Estimates for ideal, clean interfaces

Calculations on hexagonal Nb4AlC3(0001) deposited on cementite-type Cr3C(001) with surrogate r2SCAN+rVV10 yield a work of separation of 5.39 J/m². Calculations on P-421m BaS3(101) on Fm-3m PbTe(111) with surrogate r2SCAN+rVV10 yield a work of separation of 0.48 J/m². Calculations on monoclinic Pt5Se4(001) deposited on cubic ZrRu(100) with surrogate r2SCAN+rVV10 yield a work of separation of 3.38 J/m². Calculations on tetragonal Hf2Si(211) deposited on orthorhombic perovskite KNbO3(100) with surrogate r2SCAN+rVV10 (remark: this method failed a lab check: work of separation) yield a work of separation of 0.59 J/m². Calculations on D03 LaMg3(111) deposited on orthorhombic AuSn4(010) with surrogate r2SCAN+rVV10 yield a work of separation of 2.14 J/m². With surrogate r2SCAN+rVV10, we obtain for high-temperature BaSiO3(001) deposited on tetragonal SnO2(101) a work of separation of 1.6 J/m². Calculations on cubic Rb2Te(110) deposited on orthorhombic SrSnO3(001) with surrogate r2SCAN+rVV10 yield a work of separation of 0.82 J/m². Calculations on CsCl-type YAg(111) deposited on rhombohedral Y2C(0001) with surrogate r2SCAN+rVV10 yield a work of separation of 2.07 J/m². With surrogate r2SCAN+rVV10, we obtain for cubic YB12(110) deposited on orthorhombic GaO2H(100) (remark: this method failed a lab check: work of separation) a work of separation of 2 J/m². With surrogate r2SCAN+rVV10, we obtain for face-centered cubic Pd(110) deposited on orthorhombic Pd3B(010) a work of separation of 3.3 J/m². Calculations on tetragonal Ta5Si3(110) deposited on tetragonal Co2B(110) with surrogate r2SCAN+rVV10 yield a work of separation of 5 J/m². With surrogate r2SCAN+rVV10, we obtain for orthorhombic NiSi(001) deposited on cubic KCl(100) (remark: this method failed a lab check: work of separation) a work of separation of 0.39 J/m².